# Predictions of a model fitted to DFT for known or invented materials

Ga2HgS4 [P-42m] / ML-r2SCAN + SOC / valence-band spin splitting 0.06 meV
Sc5Ag4Ca2 [Immm] / ML-DFT (r2SCAN) / maximum plasma energy ħω_p 2.72 eV
(11-2) NiB48As8 surface [Cm] / ML-DFT (r2SCAN) / predicted surface band gap 0.00 eV
TiO2 [Pbca], titanium-site vanadium / ML-hybrid DFT (HSE06) (remark: further charges may be stable) / (−/0) thermodynamic transition level below the conduction band edge 1.05 eV